These calculated values have been blurred a little, so none is exact.

Estimated binding energy (positive if they attract) (between neutral defects) for tellurium at a substitutional site adjacent to platinum at a substitutional site (Te_Si–Pt_Si) in diamond cubic Si (Fd-3m) (approximate hybrid DFT (HSE06)): 1.7 eV.
Property: electron barrier from the first layer into the second; system: the InxAl1−xAs (x = 0.75)/GaSb interface, pseudomorphic on GaSb(001); approximate HSE06+SOC value: 0.69 eV.
Applied to the β-SiB3(010)/orthorhombic Zn2SnO4(100) [spinel (110)] heterointerface, approximate r2SCAN+rVV10 with HSE06 band edges gives the conduction offset (film less substrate) as 0.7 eV.
Based on approximate r2SCAN+rVV10 with HSE06 band edges, the hole barrier from the lower sheet into the upper for PtSeS on In2Se3-tet (remark: this method failed a lab check: barrier for holes) is estimated at 1.45 eV.
With exchange and correlation described by approximate DFT (r2SCAN), the solute-vacancy binding energy (positive if they attract) for migration of the Nb_Cu–V_Cu pair in fcc Cu is 0.13 eV.
